Values estimated by a neural network for materials that may not exist:

* Sc2Co3Ru in Pm-3n: ML-r2SCAN predicted bandgap energy 0.00 eV
* Bi7Ta3O18 in P1, titanium dopant on an oxygen site, in the growth environment that most promotes this defect: ML-r2SCAN with HSE06 band edges (remark: further charges may be stable) energy of defect formation with the Fermi level at the gap centre 3.42 eV
* SrTe (100)/monoclinic Ga2O3 (100) interface: ML-r2SCAN+rVV10 (remark: this method failed a lab check) work of separation per unit area 0.47 J/m2
* Ta8Ni7B6(11-20) in R-3: ML-RPBE ΔE_OH* (RPBE) -1.68 eV